| compound | space group | functional | highest polar longitudinal frequency [cm-1] |
|---|---|---|---|
| CaO3 | Aea2 | ML-r²SCAN | 894 |
| Zn₃Cs₂Se₄ | No. 72 | ML-r²SCAN | 238 |
| KTeF₅ (potassium pentafluorotellurate) | No. 62 | ML-r²SCAN+rVV10 and r²SCAN | 625 |
| CrKAs₂S₇ | No. 5 | ML-r²SCAN and HSE06 | 451 |
| Tm₂SnSe₄ | No. 62 | ML-r²SCAN and r²SCAN+rVV10 | 219 |
| PbFCl-type CeOBr | - | ML-r²SCAN+U and HSE06 | 534 |
| TiNiMgO₄ | No. 74 | ML-r²SCAN+U and HSE06 | 766 |
| Ni₃H₅InO₂ | No. 14 | ML-r²SCAN and r²SCAN+rVV10 | 2327 |
| Zr₄Tm₂Ba₆Se₄O₁₃ | No. 2 | ML-r²SCAN+rVV10 and r²SCAN | 796 |
| Al2Ni5CS14 | I222 | ML-r²SCAN+rVV10 and r²SCAN | 889 |
| AgMgTmSb₂ | No. 156 | ML-r²SCAN+rVV10 and r²SCAN | 247 |
| AgNa₃O₂ | No. 72 | ML-r²SCAN | 516 |
| Zr2Ni2InSb | I-42d | ML-r²SCAN | 253 |
| Sr₄SiAs₄ | No. 137 | ML-r²SCAN+rVV10 and r²SCAN | 371 |
| BiNiLa | No. 216 | ML-r²SCAN | 151 |
| LiMg4Tl4Ag3S12 | Cm | ML-r²SCAN and r²SCAN+rVV10 | 411 |
| SrCs₄Cl₆ | No. 123 | ML-r²SCAN and r²SCAN+rVV10 | 226 |
| Ru₂Na₄OCl₁₀ | No. 139 | ML-r²SCAN and r²SCAN+rVV10 | 888 |
| Al₄Mg₂O₁₁ | No. 2 | ML-r²SCAN+U and HSE06 | 1086 |
| Ru₂K₄OF₁₀ | No. 139 | ML-r²SCAN and r²SCAN+rVV10 | 964 |
| Sr2CaSe3 | P-3m1 | ML-r²SCAN+rVV10 and r²SCAN | 243 |
| NaY(BH4)4 | P-42m | ML-r²SCAN and r²SCAN+rVV10 | 2698 |
| ordered Rb₀.₅Li₀.₅MnB₂O₆ | No. 12 | ML-r²SCAN+U and HSE06 | 1461 |
| Cd₄InO₁₀Fe₃ | No. 8 | ML-r²SCAN | 671 |
| CoVCa₃Si₁₂Ge₁₀ | No. 9 | ML-r²SCAN | 444 |
| BeZn₄O₅ | No. 9 | ML-r²SCAN | 798 |
| LiEuP3O9 | P-1 | ML-r²SCAN | 1308 |
| Cd₂GeO₄ (cadmium orthogermanate) | No. 122 | ML-r²SCAN | 779 |
| Sr₂TiO₄ (strontium orthotitanate) | No. 64 | ML-r²SCAN | 754 |
| SnZnSrO₄ | No. 40 | ML-r²SCAN and r²SCAN+rVV10 | 697 |
| ZnGeO2 | P212121 | ML-r²SCAN | 724 |
| PbNaP₃O₉ | No. 2 | ML-r²SCAN | 1308 |